At the ML-r2SCAN level, FeNi on amorphous HfSiO4 (remark: a learned potential made the glass; this method failed a lab check) shows an effective work function of the metal on the dielectric of 4.5 eV. According to ML-r²SCAN+rVV10, BiOBr monolayer supported on 1T-TaSe$_2$ has an unrelaxed W$_{sep}$ of 0.2 J m⁻². At the ML-r2SCAN level, a (01-15) slab of Ga$_8$Cu$_{10}$Sb$_3$Au$_2$ (space group R-3m, No. 166) shows a work function of 4.5 eV. According to ML-r2SCAN, CaCo$_2$AlSi$_2$ (space group Amm2, No. 38) has an incompressibility of 119 GPa. According to ML-r²SCAN+rVV10, K$_8$F$_3$Br$_4$Cl (space group R-3m, No. 166) has an enthalpy of formation of -2.4 eV atom⁻¹. At the ML-r2SCAN level, a (011) slab of YOsCu$_2$ (space group Pnma, No. 62) shows a work function of 2.9 eV. According to ML-r²SCAN+rVV10, β-TeO$_3$(10-11) on a cubic TiC(100) substrate (remark: this method failed a lab check) has an ideal work of separation of 2.8 J m⁻². According to an ML model of the study of adsorption in HSE06+D4 (starting from r²SCAN's structures), the (100) surface of V6FeW2 (space group Pmma) has a hydrogen adsorption energy E$_{ads}$ at the HSE06-D4 level of -1.2 eV. According to ML-r²SCAN+rVV10, CuGaSeS (space group I212121) has an electron effective mass of 0.14 m0. At the ML-r²SCAN+rVV10 level, Rb$_2$USi$_3$O$_9$ (space group P6$_3$/m, No. 176) (300 K) shows a lattice thermal conductivity without isotope scattering of 1.5 W m-1 K-1. According to ML-r²SCAN+rVV10, Ge$_{0.63}$Mg$_{0.27}$B$_{0.1}$O$_{1.68}$ glass (remark: a learned potential made the glass) has a mass density ρ$_m$ of 3.9 g/cm3. According to ML-r²SCAN+rVV10, MgCdS2 (space group R32) has an average lattice thermal conductivity κ$_L$ at 300 K without isotope scattering (Boltzmann transport equation, r2SCAN) of 2.9 W m-1 K-1. At the ML-HSE06 level, Si$_{0.67}$Y$_{0.25}$Ta$_{0.08}$O$_{1.915}$ glass (remark: a learned potential made the glass) shows a predicted band gap (tail states included) of 5.5 eV. According to ML-r²SCAN+rVV10, a (001) slab of Tl$_2$CeTe$_3$ (space group P2$_1$/m, No. 11) has an E$_{vac}$ − E$_{VBM}$ of 4.6 eV. According to ML-HSE06+SOC, the GaAs$_{1-x}$P$_x$ (x = 0.4375)/GaAs$_{1-x}$P$_x$ (x = 0.375) interface grown on Si$_{0.75}$Ge$_{0.25}$(001) (remark: this method failed a lab check) has a band offset CBM(GaAs$_{0.625}$P$_{0.375}$) − CBM(GaAs$_{0.5625}$P$_{0.4375}$) of 0.0 eV. According to ML-r²SCAN+rVV10, tetragonal MgF$_2$(110) on a cubic TiPtSn(100) substrate (remark: this method failed a lab check) has an ideal work of separation of 0.6 J m⁻².